Machine-learning estimates, not calculations

Q: What does ML-estimated HSE06 give for Ge hopping between interstitial positions in cuprite Cu2O (neutral)?
A: The migration barrier is 0.46 eV.

Q: What does ML-estimated HSE06 give for a Zn(Ga)-Ti(Ga) pair in zincblende GaAs (F-43m, No. 216) (remark: shallow levels aren't counted)?
A: The transition level ε(0/−) measured from the VBM is 0.97 eV.

Task: estimate the ML-estimated HSE06 result for a Sn(C)-Si(C) pair in cubic diamond (C) (remark: shallow levels aren't counted).
Answer: transition level ε(+/0) measured from the VBM 1.18 eV

Task: estimate the surrogate HSE06 result for a N(i)-Cl(C) pair in 4H-SiC.
Answer: binding energy Eb for neutral defects (positive means attraction) 2.24 eV

Task: estimate the ML-estimated HSE06 result for a W(Mo)-W(Mo) pair in molybdenite (MoS2) (P63/mmc, No. 194).
Answer: binding energy Eb for EF = Ev + Eg/2 (positive means attraction) -0.17 eV

Task: estimate the ML-predicted HSE06 result for an Y(Ga)-Mn(Ga) pair in hexagonal GaN (remark: shallow levels aren't counted).
Answer: transition level ε(+/0) measured from the VBM 0.88 eV

Q: What does surrogate HSE06 give for a C(i)-Sn(Hf) pair in HfO2 (Pca21, No. 29)?
A: The binding energy Eb for (Sn(Hf)-C(i))′′′′ formed from Sn(Hf)′′ + C(i)′′ (positive means attraction) is 0.17 eV.

Q: What does estimated r²SCAN give for Pt hopping between interstitial positions in fluorite-type CaF2 (neutral)?
A: The migration barrier is 1.04 eV.

Task: estimate the ML-predicted HSE06 result for a N(i)-N(O) pair in m-ZrO2.
Answer: binding energy Eb for (N(O)-N(i))^{••••••} formed from N(O)^{••••} + N(i)^{••} (positive means attraction) -0.19 eV

Q: What does estimated r²SCAN give for migration of the Sc(Zn)–V(Zn) pair in zincblende ZnSe (-1 charge state)?
A: The migration barrier is 1.44 eV.

Task: estimate the ML-HSE06 result for S on O's site next to interstitial Be in wurtzite ZnO (P63mc).
Answer: binding energy Eb for neutral defects (positive means attraction) 0.01 eV

Q: What does estimated HSE06 give for migration of the Hf(Ga)–V(Ga) pair in zincblende GaSb (-4 charge state)?
A: The migration barrier is 2.1 eV.